Rough figures, taken from calculations and perturbed at random

alpha-alumina (R-3c, #167), C_{O}–Zr_{Al} center | approximate HSE (remark: C_O–Zr_Al(-2) is lower with its parts further apart; C_O–Zr_Al(-2) has rearranged away from the named sites; the host may rearrange around C_O–Zr_Al(-2); C_O–Zr_Al(-3) has rearranged away from the named sites; the host may rearrange around C_O–Zr_Al(-3)) | transition level above valence band (-2/-3): 7.95 eV